Machine-learning estimates, not calculations

When the ZrNi3(0001) (P6_3/mmc)/YCu5(0001) (P6/mmm) interface is calculated with surrogate r²SCAN+rVV10, the separation work is 3.67 J m⁻².

When Pmmn CuTe(001) on I41/a SrMoO4(001) is calculated with surrogate r²SCAN+rVV10 (remark: this method failed a lab check: work of separation), the separation work is 0.27 J m⁻².

We ran surrogate r²SCAN+rVV10 on the CuSe2(010) (Pnnm)/ZrN(100) (Fm-3m) interface and found that its separation work is 1.61 J m⁻².

We ran surrogate r²SCAN+rVV10 on the TaB(010) (Cmcm)/KrF2(101) (I4/mmm) interface (remark: this method failed a lab check: work of separation) and found that its separation work is 6.32 J m⁻².

We ran surrogate r²SCAN+rVV10 on Im-3m Na(110) on Fm-3m Pd(111) and found that its separation work is 1.99 J m⁻².

We ran surrogate r²SCAN+rVV10 on the NiTe2(0001) (P-3m1)/Al(110) (Fm-3m) interface and found that its separation work is 0.99 J m⁻².

We ran surrogate r²SCAN+rVV10 on the Co(0001) (P6_3/mmc)/NbGe2(10-10) (P6_222) interface and found that its separation work is 3.29 J m⁻².

We ran surrogate r²SCAN+rVV10 on P63/mmc Zn(0001) on Fd-3m LaRu2(110) and found that its separation work is 2.68 J m⁻².

We ran surrogate r²SCAN+rVV10 on the KBr(100) (Fm-3m)/MgSb2O6(100) (P4_2/mnm) interface and found that its separation work is 0.44 J m⁻².

We ran surrogate r²SCAN+rVV10 on Cmc21 Ca3Ti2O7(100) on Fm-3m RbF(100) and found that its separation work is 0.99 J m⁻².

We ran surrogate r²SCAN+rVV10 on the Fe(110) (Im-3m)/TiRe(111) (Pm-3m) interface and found that its separation work is 4.41 J m⁻².

When the ZnS(110) (F-43m)/LiI(110) (Fm-3m) interface is calculated with surrogate r²SCAN+rVV10, the separation work is 0.29 J m⁻².

When the FeRh(110) (Pm-3m)/Sn(100) (I4_1/amd) interface is calculated with surrogate r²SCAN+rVV10, the separation work is 2.54 J m⁻².

When the Ir(100) (Fm-3m)/TbZn(111) (Pm-3m) interface is calculated with surrogate r²SCAN+rVV10, the separation work is 4.82 J m⁻².

We ran surrogate r²SCAN+rVV10 on the Y4C5(010) (Pbam)/Cu3Au(110) (Pm-3m) interface and found that its separation work is 2.47 J m⁻².

We ran surrogate r²SCAN+rVV10 on the ZnO(0001)A (P6_3mc)/4H SiC(0001)B interface and found that its separation work is 5.78 J m⁻².

We ran surrogate r²SCAN+rVV10 on the HfN(100) (Fm-3m)/Cu3Al(001) (Pmmn) interface and found that its separation work is 2.28 J m⁻².

We ran surrogate r²SCAN+rVV10 on Be(0001)/LaAlO3(10−14) (remark: this method failed a lab check: a work of adhesion's change between two substrates) and found that its ideal work of separation (W_sep) is 1.26 J m⁻².

We ran surrogate r²SCAN+rVV10 on the FePt(100) (P4/mmm)/GaSe(0001) (P-6m2) interface (remark: this method failed a lab check: work of separation) and found that its separation work is 0.77 J m⁻².

When the CdZnTe2(001) (P-4m2) [zincblende (100)]/BN(0001) (P6_3/mmc) interface is calculated with surrogate r²SCAN+rVV10, the separation work is 0.25 J m⁻².

When the RuAl(110) (Pm-3m)/Ba3MgNb2O9(01-11) (P-3m1) interface is calculated with surrogate r²SCAN+rVV10 (remark: this method failed a lab check: work of separation), the separation work is 1.64 J m⁻².

We ran surrogate r²SCAN+rVV10 on the Ca3WO6(001) (P2_1/c)/LaOF(100) (P4/nmm) interface and found that its separation work is 1.11 J m⁻².

When R-3m PdCoO2(0001) on Pnma GeS(100) is calculated with surrogate r²SCAN+rVV10 (remark: this method failed a lab check: work of separation), the separation work is 2.85 J m⁻².

When the ZrB2(0001) (P6/mmm)/HoS(100) (Fm-3m) interface is calculated with surrogate r²SCAN+rVV10, the separation work is 2.32 J m⁻².

When the Rh2P(110) (Fm-3m)/Cu3Al(001) (Pmmn) interface is calculated with surrogate r²SCAN+rVV10, the separation work is 2.84 J m⁻².

When the CuAlO2(10-10) (P6_3/mmc)/MgGeAs2(110) (I-42d) interface is calculated with surrogate r²SCAN+rVV10, the separation work is 0.61 J m⁻².

When the Cu(110) (Fm-3m)/CuInTe2(110) (I-42d) interface is calculated with surrogate r²SCAN+rVV10 (remark: this method failed a lab check: work of separation), the separation work is 1.73 J m⁻².

When the YB2(10-11) (P6/mmm)/GaSe(0001) (P-6m2) interface is calculated with surrogate r²SCAN+rVV10 (remark: this method failed a lab check: work of separation), the separation work is 0.68 J m⁻².

We ran surrogate r²SCAN+rVV10 on the Pt3Ge(101) (I4/mcm)/Mg2V2O7(001) (P-1) interface (remark: this method failed a lab check: work of separation) and found that its separation work is 0.93 J m⁻².

We ran surrogate r²SCAN+rVV10 on the TiIr3(100) (Pm-3m)/Ru2Si(001) (Pnma) interface and found that its separation work is 4.86 J m⁻².

When the SiO2(001) (I-42d)/Sr3GeO(010) (Pnma) interface is calculated with surrogate r²SCAN+rVV10, the separation work is 3.34 J m⁻².

When P-3m1 PdTe2(0001) on P6/mmm YSi2(10-10) is calculated with surrogate r²SCAN+rVV10, the separation work is 0.73 J m⁻².